Machine-learning estimates, not calculations

zinc-blende AlAs (space group F-43m), vacancy left by a missing Al atom and a single Li atom replacing Al side by side | estimated HSE06 | equilibrium binding energy at mid-gap 0.08 eV
bixbyite In2O3, substitutional Fe on the In sublattice beside As at an In site | ML-estimated HSE06 (remark: shallow levels aren't counted) | +3/+2 transition level relative to the CBM (downward) 2.52 eV
beta-Si3N4, first-neighbour pair formed by the Li-on-Si substitution and the O_i defect | estimated HSE06 (remark: shallow levels aren't counted) | ε(-1/-2) − E_V 2.15 eV
Hf0.5Zr0.5O2 in hafnia's polar orthorhombic form, with Hf and Zr in alternate (001) planes, C at a site normally held by Hf paired with an extra Cr atom between lattice sites at nearest-neighbour distance | ML-HSE06 (remark: shallow levels aren't counted) | location of ε(+1/0) above the valence band edge 3.48 eV